# Output of a DFT surrogate for possibly hypothetical materials (not first-principles results)

orthorhombic Cs2PdS (Cmcm, no. 63) / ML-r²SCAN and r²SCAN+rVV10 / total (electronic + ionic) dielectric constant: 9.9
triclinic Sr2Y2Se5 (P-1, no. 2) / ML-r²SCAN / mh: 0.86 m₀
amorphous Sr83As17 oxynitride with 23% N / an ML model of a learned potential / volumetric mass density: 4.28 g cm⁻³
tetragonal YZr6GaSe4S8 (P4, no. 75) / ML-PBEsol / electron-phonon resistivity at 300 K: 69 μΩ-cm